Estimates for ideal, clean interfaces

[ML-r2SCAN+rVV10] tetragonal Sn (110) on top of tetragonal NbP (101): work of separation = 1.94 J/m²
[ML-r2SCAN+rVV10] Fm-3m HfC(100) on I4/mmm TiGa3(001): work of separation = 2.4 J/m²
[ML-r2SCAN+rVV10] trirutile Bi₂MgO₆ (101) on top of rhombohedral InBO₃ (10-11): work of separation = 1.56 J/m²
[ML-r2SCAN+rVV10] monoclinic Ta₂Se₃ (10-1) on top of trigonal CaZn₂As₂ (0001) (remark: this method failed a lab check: work of separation): work of separation = 0.46 J/m²
[ML-r2SCAN+rVV10] kagome CoSn (0001) on top of cubic InSb (111)A (remark: this method failed a lab check: work of separation): work of separation = 2.37 J/m²
[ML-r2SCAN+rVV10] orthorhombic Ir₂Si (001) on top of tetragonal ZnGeP₂ (110) (remark: this method failed a lab check: work of separation): work of separation = 2.83 J/m²
[ML-r2SCAN+rVV10] cubic ScPt₃ (100) on top of B2 TbMg (100): work of separation = 4.6 J/m²
[ML-r2SCAN+rVV10] Im-3m Mo(110) on R-3m RbHoS2(0001) (remark: this method failed a lab check: work of separation): work of separation = 0.3 J/m²
[ML-r2SCAN+rVV10] trigonal Ge₂As₂Te₅ (0001) on top of cubic NaBr (100): work of separation = 0.21 J/m²
[ML-r2SCAN+rVV10] cubic HfO₂ (111) on top of cubic GeTe (100): work of separation = 0.45 J/m²
[ML-r2SCAN+rVV10] tetragonal SrWO₄ (001) on top of cubic ZnS (100): work of separation = 0.85 J/m²
[ML-r2SCAN+rVV10] Cmcm HfGe2(010) on P63/mmc Pt2B(0001): work of separation = 3.76 J/m²